Estimates only: a machine-learned model predicted what each named method would give, and no value below is a calculation or measurement. Some random noise has been added.

The ML-HSE06 functional places the binding energy (cost of moving the two defects far apart, all species neutral) for the first-neighbour pair formed by a vacancy left by a missing La atom and substitutional Co on the La site in hexagonal La2O3 at -0.20 eV.
If you need the interstitial detachment energy (cost of moving the added interstitial far from the cluster, all species neutral) for a single Zr interstitial held at the Se4V complex in Si (Fd-3m), ML-HSE06 gives about 1.2 eV.
If ML-HSE06 is used for the W_Ge substitutional defect adjacent to substitutional La on the Ge site in quartz-type GeO2 (remark: all defects neutral), the resulting binding energy is about 2.9 eV.
Going by ML-r2SCAN, the bulk-to-interface transfer energy (dopant energy at the best interface site minus that in the semiconductor) for interstitial N at the interface that SiGe(110) forms with Hf5Ge3 (Mn5Si3 type) (remark: an idealized interface) should be -1.9 eV.
Based on ML-r2SCAN, the relaxed separation work for the Pb(111)/Si-ended caesium chloride-type RuSi(111) junction incorporating B at an areal density of 13.7 nm^-2 (remark: not checked against measurements) is estimated at 0.4 J/m2.
Entry for Si (Fd-3m) containing Sc at an interstitial site and substitutional Cr on the Si site as nearest neighbours: ML-HSE06 pair binding energy (neutral charge states, negative if unbound) = 1.83 eV.
